LiTl(110) [Pm-3m] on CaMg2Bi2(0001) [P-3m1] by ML-r2SCAN+rVV10 (remark: this method failed a lab check) → ideal work of separation 0.80 J m-2
Sc3CuAu2 [Pm] by ML-r2SCAN → plasma frequency 3.43 eV
amorphous Li82Hf18 oxide by ML-r2SCAN+rVV10 (remark: a learned potential made the glass) → density 4.34 g/cm³
amorphous Si0.62Sc0.19In0.13La0.06O1.294N0.344 by ML-r2SCAN (remark: a learned potential made the glass) → estimated gap with tail states 3.22 eV
Ag2Zn3 [P4/m] by ML-r2SCAN → plasma frequency 8.09 eV
HfZr3BO3 [Pm-3m, no. 221] by ML-r2SCAN → heat of formation -2.26 eV per atom
CdSe(10-10) [P6_3mc]/KYS2(0001) [R-3m] by ML-r2SCAN+rVV10 with HSE06 band edges → valence band step from KYS2 to CdSe -1.56 eV
KNbF6 [P42/mcm], (102) surface, from the bulk band edges by ML-HSE06 → ionization potential 11.23 eV
CaZr3Sn6Rh [P4/mmm], (110) surface by ML-r2SCAN → surface energy γ 0.95 J m-2
Ra2U3O11 [Cm, no. 8] by ML-r2SCAN+U → modulus of rigidity 36.0 GPa
In0.5Al0.5As/In0.625Ga0.375As0.8125Sb0.1875, (110) orientation, at the in-plane lattice constant of InP by ML-HSE06+SOC (remark: this method failed a lab check) → valence band step from In0.625Ga0.375As0.8125Sb0.1875 to In0.5Al0.5As -0.59 eV
PbS(100) [Fm-3m]/B(01-12) [R-3m] by ML-r2SCAN+rVV10 with HSE06 band edges → valence band step from B to PbS -0.06 eV
Cd2Sn2Sb3As [C2, no. 5] by ML-r2SCAN → plasma frequency 0.72 eV
Tl3AlCl6 [Cmc2_1, no. 36], (010)-oriented surface by ML-r2SCAN+rVV10 → surface energy γ 0.17 J m-2
amorphous Al0.51Si0.28Sc0.21O1.133N0.338 by ML-r2SCAN+rVV10 (remark: a learned potential made the glass) → density 3.13 g/cm³
SrTiO3/Y0.5Bi0.5ScO3 on KTaO3(001) by an ML model of a dielectric-dependent hybrid+SOC (remark: this method failed a lab check) → valence band step from Y0.5Bi0.5ScO3 to SrTiO3 -0.62 eV
Mn2ZrAl [P4/mmm, no. 123], (110)-oriented surface by ML-r2SCAN → E_vac − EF 3.90 eV
SrAg2GeS4 [Pmn21], Al on Ge's site by an ML model of the study of a defect (r2SCAN, against HSE06's band edges, with one trapped carrier's self-interaction removed) (remark: further charges may be stable) → defect formation energy at mid-gap under the most favorable growth conditions -0.10 eV
Sc2In2N3 [P3m1, no. 156] by ML-r2SCAN → plasma frequency 3.66 eV
β-Ga2O3/β-Al1.25In0.5Ga0.25O3, (001) orientation, at the in-plane lattice constant of β-Al1.5In0.5O3 by an ML model of a dielectric-dependent hybrid+SOC (remark: this method failed a lab check) → valence band step from β-Al1.25In0.5Ga0.25O3 to β-Ga2O3 0.11 eV
Fe2Cu2SiNiPt2 [P4/mmm, no. 123] by ML-r2SCAN → modulus of rigidity 64 GPa
film of largely disordered Ta3Lu on a-HfO2, with 7 interfacial O atoms per nm² by ML-r2SCAN (remark: a learned potential made the glass) → rigid work of separation 3.44 J m-2
KErO2 [R-3m, no. 166], Fe incorporated on the Er sublattice, at the defect's most favorable μ limit by ML-r2SCAN with HSE06 band edges (remark: further charges may be stable) → formation energy (EF = Eg/2) 1.29 eV
Ia-3 In2O3(100) on P4mm BaTiO3(210) by ML-r2SCAN+rVV10 with HSE06 band edges → valence band step from BaTiO3 to In2O3 -0.95 eV
LaMgZnGe2 [I-4m2, no. 119] by ML-r2SCAN, quasi-harmonic to first order → direction-averaged linear expansion coefficient αL(300 K) computed with the r2SCAN functional 16.6 10⁻⁶/K
CaAgScS3 [P2_1/m, no. 11], Fe incorporated on the Sc sublattice by ML-DD-RSH-CAM (remark: further charges may be stable) → acceptor ionization energy (0/-) 0.31 eV
Na2Eu(CO3)2 [P42nm] by ML-r2SCAN → estimated E_gap 0.60 eV
CoNiAlMg2 [P3m1, no. 156], (11-20)-oriented surface by ML-RPBE → E_ads(H) from RPBE -0.58 eV
PuNbO4 [C2/c, no. 15] by ML-r2SCAN+U → mh* 22.7 m0
Sm3LaHo4 [Pmn2_1, no. 31], one lanthanum and one samarium atom with their lattice sites swapped, charge: 0 by ML-r2SCAN → formation energy of a pair of neighbouring anti-site defects -0.09 eV
Hf2Bi2Cl [R-3m] by ML-r2SCAN → incompressibility 28.3 GPa
film of Be3W on a-ZrO2 by ML-r2SCAN (remark: a learned potential made the glass) → rigid work of separation 3.41 J m-2